Neural-network predictions for real and hypothetical materials

ML-r²SCAN, quasi-harmonic to first order run on orthorhombic lanthanum iron carbide (La₇Fe₄C₉) (Ama2, No. 40) finished: r²SCAN orientation-averaged coefficient of linear thermal expansion at 300 K = 7.6 ×10⁻⁶ K⁻¹
ML-HSE06 run on orthorhombic gadolinium tungsten boride (GdWB₄) (Pbam, No. 55) finished: predicted energy gap = 0.23 eV
ML-r²SCAN run on trigonal BaGeO₆Ru (P312, No. 149), Ba_Ge + Ge_Ba antisite pair, charge: 0 finished: close anti-site pair energy = 4.74 eV
ML-r²SCAN+rVV10 with HSE06 band edges run on rhombohedral CdCl₂(0001)/cubic CdS(110) heterointerface finished: valence band offset (CdCl₂ relative to CdS) = -2.30 eV
ML-r²SCAN run on orthorhombic Ba₂Cl₂O (Ibam, No. 72), (010) surface finished: surface energy per unit area = 0.26 J/m2
ML-HSE06 run on CaSi2O5 (P-1) finished: electronic contribution to the dielectric constant = 2.96
ML-r²SCAN, quasi-harmonic to first order run on tetragonal titanium germanide (Ti₅Ge₄) (P4₁2₁2, No. 92) finished: r²SCAN orientation-averaged coefficient of linear thermal expansion at 300 K = 9.6 ×10⁻⁶ K⁻¹
an ML model of the study of a defect (r²SCAN, against HSE06's band edges, with one trapped carrier's self-interaction removed) run on cubic OSZr, As dopant on a S site (AsS) (remark: further charges may be stable) finished: ΔHf of the defect at EF = E_VBM + Eg/2 in its most favorable growth limit = 1.43 eV
ML-r²SCAN run on CaLaAlHfO6 (R3) (remark: without LO-TO splitting) finished: highest-frequency Γ mode without LO–TO splitting = 785 cm⁻¹
ML-r²SCAN+rVV10 run on bilayer PdAsSe (remark: this method failed a lab check) finished: separation work = 0.461 J/m2
ML-r²SCAN+rVV10 with HSE06 band edges run on P63/mmc Mg(10-11) on P31c Si3N4(10-10) (remark: this method failed a lab check) finished: electron Schottky barrier = 3.60 eV
ML-r²SCAN run on SrPt11Ge (C2/m) finished: unscreened plasma frequency = 3.39 eV
ML-r²SCAN+rVV10 run on amorphous Ga63La37 oxide (remark: a learned potential made the glass) finished: density = 5.61 g/cm³
an ML model of a dielectric-dependent hybrid + SOC run on NaSbO₃/AgTaₓNb₁₋ₓO₃ (x = 0.5) heterojunction, coherently strained to (001)-oriented LaLuO₃ (remark: this method failed a lab check) finished: conduction band offset (AgTa₀.₅Nb₀.₅O₃ relative to NaSbO₃) = 1.16 eV
ML-r²SCAN+rVV10 run on MnSe2S6 (C2/m) (remark: without LO-TO splitting) finished: highest-frequency Γ mode without LO–TO splitting = 398 cm⁻¹
ML-r²SCAN+rVV10 with HSE06 band edges run on Cmc21 BaMgF4(010) on R3m InSe(0001) finished: valence band offset (BaMgF₄ relative to InSe) = -4.33 eV
ML-RPBE run on YCu4Ag8 (I4/mmm), (100) surface finished: ΔE_H (RPBE) = -0.14 eV
ML-r²SCAN run on melt-quenched amorphous copper-nickel-boron (54 at.% Cu, 22 at.% Ni and 24 at.% B) (remark: a learned potential made the glass) finished: E_form = 0.03 eV/atom
ML-HSE06 run on orthorhombic Ba₂S₅Se₈V₃Y₄ (Pnma, No. 62) finished: electronic contribution to the dielectric constant = 7.38
ML-r²SCAN with HSE06 band edges run on Y5Ge3 on 6H-SiC(000-1) (remark: this method failed a lab check) finished: electron Schottky barrier = 1.76 eV
ML-r²SCAN run on orthorhombic Al₂Au₉Ni₂Si₃ (Cmm2, No. 35) finished: electron-phonon resistivity at 300 K = 26.5 micro-ohm cm
ML-r²SCAN run on triclinic magnesium aluminum phosphide (Mg₃Al₃P₅) (P1, No. 1) finished: clamped-ion permittivity ε∞ computed with the r2SCAN functional = 6.85
ML-r²SCAN+rVV10 with HSE06 band edges run on Im-3m Ta(110) on I222 Ag2BaSnS4(010) (remark: this method failed a lab check) finished: electron Schottky barrier = 0.89 eV
ML-r²SCAN run on TiSi–diamond(100) interface finished: interfacial energy = 3.35 J/m2
an ML model of the study of a defect (r²SCAN, against HSE06's band edges) run on cubic indium phosphide (InP) (F4̄3m, No. 216), Zn dopant on an In site (ZnIn) (remark: further charges may be stable) finished: ΔHf of the defect at EF = E_VBM + Eg/2 in its most favorable growth limit = 0.24 eV
ML-r²SCAN+rVV10 run on monolayer phosphorene on Re(0001) finished: ideal work of separation (unrelaxed) = 3.81 J/m2
ML-r²SCAN run on La3NiZn3 (Pm) finished: unscreened plasma frequency = 2.50 eV
ML-r²SCAN+rVV10 with HSE06 band edges run on monoclinic silver magnesium gallium selenide (AgMgGaSe₃) (Cm, No. 8), N dopant on a Se site (NSe), in the growth that favours it most (remark: further charges may be stable) finished: defect formation energy at mid-gap = 2.16 eV
ML-r²SCAN run on orthorhombic W₂MoAl intermetallic (Ama2, No. 40), (110) surface finished: work function φ = 4.51 eV
ML-r²SCAN run on Cd₃Ti/amorphous SiO₂ interface (remark: a learned potential made the glass; this method failed a lab check) finished: effective work function = 3.72 eV
ML-r²SCAN run on tetragonal NbGa₂Al intermetallic (P4/mmm, No. 123) finished: predicted energy gap = 0.00 eV
ML-r²SCAN with HSE06 band edges run on BePd on InP(001) (remark: this method failed a lab check) finished: electron Schottky barrier = 0.38 eV